Values estimated by a neural network for known or invented materials (not calculations).

* Mg2Ni2AgCu5 [P4/mbm]: ML-r²SCAN interband ε2 (2 eV) 16.2
* scandium yttrium silicide (ScY2Si2) [#139]: ML-r²SCAN interband ε2 (2 eV) 17.9
* intermetallic TaW2Pd [#123]: ML-r²SCAN interband ε2 (2 eV) 30.6
* yttrium platinum telluride (Y4PtTe3) [#65]: ML-r²SCAN interband ε2 (2 eV) 4.85
* Pt2Ir [I4/mmm]: ML-r²SCAN interband ε2 (2 eV) 26.3
* intermetallic Pd4MgCu3 [#47]: ML-r²SCAN interband ε2 (2 eV) 17.1
* CPt4In [#216]: ML-r²SCAN interband ε2 (2 eV) 22.4
* intermetallic Ba2Ag7Sn [#225]: ML-r²SCAN interband ε2 (2 eV) 14.7
* intermetallic Ag12TiAl6 [#148]: ML-r²SCAN interband ε2 (2 eV) 21.2
* YInSi [Cmcm]: ML-r²SCAN interband ε2 (2 eV) 21.9
* Zr2Ag2InPtAs2 [#115]: ML-r²SCAN interband ε2 (2 eV) 17.6
* HfRhPdGe [I-4m2]: ML-r²SCAN interband ε2 (2 eV) 23.2
* Sc3Ir7B2 [R-3m]: ML-r²SCAN interband ε2 (2 eV) 30.3
* NbMnRuSi2 [I-4m2]: ML-r²SCAN interband ε2 (2 eV) 21.5
* intermetallic Sr2Ir2Au [#71]: ML-r²SCAN interband ε2 (2 eV) 12.6
* La2NiV [Amm2]: ML-r²SCAN interband ε2 (2 eV) 24.1